However they are worded, all statements below give machine-learned estimates of the named method's results, not calculations or measurements. Some random noise has been added.

For the neutral binding energy (referenced to the two isolated neutral defects, positive if pairing is favoured) for MgO (Fm-3m) containing Cd occupying one Mg site and the Te-on-O substitution as nearest neighbours, the ML-HSE06 value is 0.8 eV.
Turning to the 1NN complex of one Au atom in an interstitial position with substitutional Bi on the O site in HfZrO4, the ML-HSE06 binding energy (energy released when two neutral defects form a neutral pair) amounts to 1.15 eV.
With exchange and correlation described by ML-r2SCAN, the work of separation after relaxation for Rh(001) on CaF2(111) (fluorite structure) with P at an areal density of 3.0 nm^-2 between them (remark: not checked against measurements) is 0.16 J/m2.
Using ML-r2SCAN+rVV10, we find that the film-substrate work of separation (including relaxation, with the impurity remaining on the surface where it is more stable) for an interface holding 13.3 atoms of N per square nanometre between Nb(110) and ζ-Fe2N-type Mo2C(111) (remark: this method has passed no lab check, and failed one on pairs that react) is 1.5 J/m2.
The ML-r2SCAN+rVV10 functional places the work of separation after relaxation for Bi(0001) in contact with V-ended VB2(0001) (aluminium diboride structure) across an interface containing 1.4e15 B atoms per square centimetre (remark: this method has passed no lab check, and failed one on pairs that react) at about 0.7 J/m2.
When Te occupying one O site next to substitutional Mg on the Sc site in Sc2O3 is treated with ML-HSE06, the pairing energy (isolated neutral defects minus neutral pair, positive if bound) is 1.84 eV.
ML-r2SCAN+rVV10 relaxed film-substrate work of separation for Al(111) bonded to rock salt-type HfC(110) with 3.3e14 S atoms per square centimetre in between (remark: this method has passed no lab check, and failed one on pairs that react): 2.73 J/m2.
With ML-HSE06, the binding energy (cost of moving the two defects far apart, all species neutral) for the nearest-neighbour configuration of the Br-on-S substitution and the Ag_Mo substitutional defect in monolayer MoS2 is about 2.8 eV.
ML-HSE06 binding energy (drop in energy from two distant neutral defects to one neutral pair) for the nearest-neighbour pair of P at a site normally held by Y and a single Bi atom replacing O in bixbyite Y2O3: about 5.0 eV.
Question: For the Tl(0001)/OsB2(110) (ruthenium diboride structure) stack with 6.7e14 atoms/cm² of Cl between the layers (remark: this method has passed no lab check, and failed one on pairs that react), what is the relaxed separation energy per unit area in ML-r2SCAN+rVV10? Answer: 0.4 J/m².
In this work, the neutral-pair binding energy (positive when the pair is more stable than its separate neutral parts) for a pair of adjacent defects in Ge comprising a substitutional N atom and B at an interstitial site at the ML-HSE06 level is about 3.4 eV.
For the segregation energy per dopant atom for the Cr_i defect at the interface between Mo (bcc) and Ge(001) (remark: an idealized interface), the ML-r2SCAN value is -1.7 eV.
In this work, the pair binding energy for Na substituting for Ge with P occupying one Ge site as its nearest neighbour in Ge (Fd-3m) (remark: all defects neutral) at the ML-HSE06 level is 2.0 eV.
Evaluating the attachment energy (one extra neutral interstitial joining a neutral cluster, positive if bound) for an interstitial F atom held at a monovacancy with four Se substituted in its first shell in Ge (Fd-3m) with ML-HSE06 gives 1.46 eV.
In this work, the defect binding energy (pair and separate parts all uncharged, positive means bound) for one W atom in an interstitial position as a nearest neighbour of an interstitial Ta atom in bulk 2H-WS2 at the ML-HSE06 level is 1.0 eV.
The ML-r2SCAN segregation energy (energy change on moving the dopant from inside the semiconductor to its most stable interface site) for Be at a site normally held by Si where Pt2Si meets SiGe(001) (remark: an idealized interface) is -0.9 eV.
Going by ML-r2SCAN+rVV10, the relaxed separation work (lower of the values for leaving the impurity on the film or on the substrate) for a layer of La(111) on a substrate of rock salt-type TiN(001) with 1.0e15 atoms/cm² of Cr sandwiched between them (remark: this method has passed no lab check, and failed one on pairs that react) should be about 3.25 J/m2.
Checked the ML-HSE06 neutral-state binding energy for S on the Ge sublattice next to the Be_Si substitutional defect in SiGe and got 2.2 eV.
